ML-HSE06 predicts that NiSr4O8 (Imm2, orthorhombic) has a predicted minimum vertical gap between the valence and conduction bands of 2.34 eV.